ML-r2SCAN meta-GGA predicts that MgFe9PN3 (space group I-42m) has a sunlight absorbed by an opaque piece of 47 %.
ML-r²SCAN+rVV10 predicts that hexagonal WS2(0001) with a tetragonal Y2BiO2(101) overlayer has an interface dipole of -1.8 eV.